A fitted model's guesses for possibly hypothetical materials.

formula	symmetry	theory	maximum longitudinal piezoelectric voltage coefficient [mV m/N]
FeGa2N3	Cmc21	ML-r2SCAN meta-GGA	21
AlSi4As	P3m1	ML-r2SCAN+rVV10 and r2SCAN	2